Output of a DFT surrogate for known or invented materials (not first-principles results):

Calculations on Bi(NO3)3 (space group P21/c) with ML-r2SCAN+rVV10 yield a hole mass of 7.1 m_e. Calculations on C13H13ClN2O3 (space group P21) with ML-r2SCAN+rVV10 yield a hole mass of 10.2 m_e. Calculations on Ge7H8CdN4O5S (space group P21) with ML-r2SCAN+rVV10 yield a hole mass of 5.1 m_e. With ML-DFT-r2SCAN, we obtain for NaCrZrSe4 (space group P2/m) a hole mass of 0.58 m_e. With ML-r2SCAN+rVV10, we obtain for ScNTe2Cl6 (space group P21/m) a hole mass of 1.79 m_e. With ML-DFT-r2SCAN, we obtain for BaSrBiSbO6 (space group P21/c) a hole mass of 0.89 m_e. With ML-DFT-r2SCAN, we obtain for BeCdMg2F8 (space group I-4) a hole mass of 12.8 m_e. With ML-DFT-r2SCAN, we obtain for Cs3RbRh12S20 (space group C2) a hole mass of 4.3 m_e. Calculations on Cu8ScGa7O16 (space group Amm2) with ML-DFT-r2SCAN yield a hole mass of 4.7 m_e. Calculations on LaYMgO4 (space group P21/c) with ML-r2SCAN+rVV10 yield a hole mass of 2.07 m_e. With ML-DFT-r2SCAN, we obtain for zinc orthotitanate (space group C2) a hole mass of 2.53 m_e. Calculations on CsNaIn2I8 (space group P21/m) with ML-r2SCAN+rVV10 yield a hole mass of 2.25 m_e. With ML-DFT-r2SCAN, we obtain for copper molybdate (space group P-1) a hole mass of 7.0 m_e. Calculations on NdCuO2 (space group C2/m) with ML-DFT-r2SCAN yield a hole mass of 4.0 m_e. Calculations on YBiNi2O6 (space group R3) with ML-DFT-r2SCAN yield a hole mass of 7.0 m_e. With ML-r2SCAN+rVV10, we obtain for TlAgThCl6 (space group P21/c) a hole mass of 4.2 m_e. With ML-r2SCAN+rVV10, without spin-orbit coupling, averaged at 300 K, we obtain for Hg3ScI2Br (space group Pm) a mean hole mass of 0.37 mₑ. With ML-r2SCAN+rVV10, we obtain for PrMg3Zr3In7Se29 (space group P21) a hole mass of 2.64 m_e. With ML-r2SCAN+U, we obtain for MnIr2O6 (space group P-31m) a hole mass of 1.85 m_e. With ML-r2SCAN+rVV10, we obtain for Cs2RbLaCl6 (space group P21/c) a hole mass of 14.7 m_e. Calculations on Cu2OF2 (space group Ibam) with ML-DFT-r2SCAN yield a hole mass of 5.0 m_e. Calculations on C6H14N8Se2 (space group C2/c) with ML-r2SCAN+rVV10 yield a hole mass of 6.1 m_e. With ML-DFT-r2SCAN, we obtain for Sr2SnSiN4 (space group P21) a hole mass of 1.95 m_e. Calculations on K2Na3V5Rh10O30 (space group P-1) with ML-DFT-r2SCAN yield a hole mass of 7.8 m_e.